Approximate values from a learned model (not first-principles results).

[ML-r2SCAN meta-GGA] BaGa2In5 [Immm], (112) surface: work function = 3.79 eV
[ML-r2SCAN meta-GGA] monoclinic AgBiNiO6Te [Pc]: bulk modulus = 129 GPa
[ML-r²SCANh] orthorhombic Na3O4V [Pmn2_1]: electronic permittivity = 2.51
[ML-r²SCAN+rVV10] monoclinic C8H14N2O7S2 [P2/c]: estimated band gap = 4.50 eV
[ML-r2SCAN meta-GGA] trigonal GdO3Sr2 [P-3m1], (10-12) surface: work function = 2.90 eV
[ML-HSE06 hybrid DFT] Cd2OS [I-42d], (101) surface, from the bulk band edges: ionization energy = 6.48 eV
[ML-r2SCAN meta-GGA] triclinic Al7F24Mn [P-1], (001) surface: surface energy = 0.86 J/m2
[ML-r²SCAN+rVV10] Ti3P-type GeTa3, (111) surface: surface energy = 2.76 J/m2
[ML-r2SCAN meta-GGA] C32H34N4O10 [P-42m], (001) surface: adsorption energy of H by r2SCAN = 0.03 eV
[ML-r2SCAN meta-GGA] orthorhombic Ag4Hf [Imma], (011) surface: surface energy = 1.20 J/m2
[ML-r2SCAN meta-GGA] IrSi on β-Ga2O3(001): interface energy = 1.22 J/m²
[ML-r2SCAN meta-GGA] cubic Nb8O8Pd [Fm-3m], neutral point defect V_O, O-rich: formation energy = 4.60 eV
[ML-r2SCAN meta-GGA] RhGa on Ga2AsSb(110): interface energy = 0.73 J/m²
[ML-r2SCAN meta-GGA] orthorhombic Cu4In3NiZn2 [Pmmn]: estimated band gap = 0.00 eV
[an ML model of the study of adsorption in HSE06 (starting from r²SCAN's structures)] orthorhombic NiPt2Ti [Pmmn], (001) surface: adsorption energy of CO by HSE06 = -1.47 eV
[ML-r²SCAN+rVV10] WSi2(001) on a cubic ZrO2(111) substrate (remark: this method failed a lab check): work of separation = 1.58 J/m²
[ML-DD-RSH-CAM] monoclinic As2B7O17Sb [C2/m], point defect V_O (remark: further charges may be stable): transition level above valence band (+1/0) = 3.31 eV
[ML-r²SCAN+rVV10] Pt(100) on a RbSmS2(0001) substrate, coincidence cell 2 (remark: this method failed a lab check): work of separation = 0.56 J/m²
[ML-r²SCAN+rVV10] amorphous Al25As11Te30Sb34 (remark: a learned potential made the glass): Young's modulus = 34.6 GPa
[ML-r²SCAN+rVV10] Na(110) in contact with wurtzite-structured GaN(11−20) (remark: this method failed a lab check): work of separation = 0.95 J/m²
[ML-r²SCAN+rVV10] monoclinic Ge5Te6 [C2], (100) surface: surface energy = 0.28 J/m2
[ML-HSE06 hybrid DFT] monoclinic La4OS5 [C2/m], (001) surface, from the bulk band edges: ionization energy = 6.42 eV
[ML-r2SCAN meta-GGA] iron-cobalt-boron metallic glass (50 at.% Fe, 18 at.% Co and 32 at.% B) (remark: a learned potential made the glass): formation energy = -0.03 eV/atom
[ML-r2SCAN meta-GGA] monoclinic CdH2S4Sn [Pc]: estimated band gap = 2.19 eV